compound, symmetry, functional, ion-clamped dielectric constant
Ca2TiO4, I4/mmm, ML-r2SCAN0, 4.03
ordered Ba2.5Sr2.5SnS6, "P-1, no. 2", ML-hybrid DFT (HSE06), 5.00